{"formula": "Pnma Ir2Si(010)/P63/mmc MoTe2(0001)", "xc": "ML-r2SCAN+rVV10 with HSE06 band edges", "remark": "this method failed a lab check", "electron barrier [eV]": 0.4}
{"formula": "I4/mmm Gd2BiO2(101)/P3121 GeO2(10-11)", "xc": "ML-r2SCAN+rVV10 with HSE06 band edges", "remark": "this method failed a lab check; 4f levels left out", "electron barrier [eV]": 0.5}
{"formula": "Pm-3m ScPd3(111)/P-6m2 InSe(0001)", "xc": "ML-r2SCAN+rVV10 with HSE06 band edges", "remark": "this method failed a lab check", "electron barrier [eV]": 0.0}
{"formula": "Fm-3m TiN(100)/C2/c Ba2ZnO3(001), lattice match 2", "xc": "ML-r2SCAN+rVV10 with HSE06 band edges", "remark": "this method failed a lab check", "electron barrier [eV]": 0.6}
{"formula": "Pm-3m HoRh(110)/Pca21 ZrO2(100)", "xc": "ML-r2SCAN+rVV10 with HSE06 band edges", "remark": "this method failed a lab check; 4f levels left out", "electron barrier [eV]": 1.1}
{"formula": "Fm-3m Pt(111) on Pnma ThS2(001)", "xc": "ML-r2SCAN+rVV10 with HSE06 band edges", "remark": "this method failed a lab check", "electron barrier [eV]": 0.6}
{"formula": "P63/mcm Zr5Si3(10-10)/P4/nmm CaHI(001)", "xc": "ML-r2SCAN+rVV10 with HSE06 band edges", "remark": "this method failed a lab check", "electron barrier [eV]": 0.4}
{"formula": "Pm-3m BaMoO3(110)/P63/mmc GaSe(0001)", "xc": "ML-r2SCAN+rVV10 with HSE06 band edges", "remark": "this method failed a lab check", "electron barrier [eV]": 0.3}
{"formula": "P-6m2 WC(10-10)/Pbcn CaNb2O6(010)", "xc": "ML-r2SCAN+rVV10 with HSE06 band edges", "remark": "this method failed a lab check", "electron barrier [eV]": 1.5}
{"formula": "P4/mmm MnPt(001)/I4/mcm AgAuF4(100)", "xc": "ML-r2SCAN+rVV10 with HSE06 band edges", "remark": "this method failed a lab check", "electron barrier [eV]": 1.2}
{"formula": "Fm-3m NbN(100)/I-42d AgGaTe2(110)", "xc": "ML-r2SCAN+rVV10 with HSE06 band edges", "remark": "this method failed a lab check", "electron barrier [eV]": 0.6}
{"formula": "Fm-3m Al(110)/P-1 Mg2V2O7(001)", "xc": "ML-r2SCAN+rVV10 with HSE06 band edges", "remark": "this method failed a lab check", "electron barrier [eV]": 0.4}
{"formula": "P6/mmm TaB2(10-11)/I-42d AgAlSe2(101)", "xc": "ML-r2SCAN+rVV10 with HSE06 band edges", "remark": "this method failed a lab check", "electron barrier [eV]": 0.9}
{"formula": "Fm-3m Al(100) on R-3m Tl2O(0001)", "xc": "ML-r2SCAN+rVV10 with HSE06 band edges", "remark": "this method failed a lab check", "electron barrier [eV]": -0.1}
{"formula": "Fm-3m Co2MnSi(110)/I4/mmm K2HgO2(001)", "xc": "ML-r2SCAN+rVV10 with HSE06 band edges", "remark": "this method failed a lab check", "electron barrier [eV]": 2.6}
{"formula": "Pm-3m HfIr3(110)/Cmc21 Si2N2O(110)", "xc": "ML-r2SCAN+rVV10 with HSE06 band edges", "remark": "this method failed a lab check", "electron barrier [eV]": 4.0}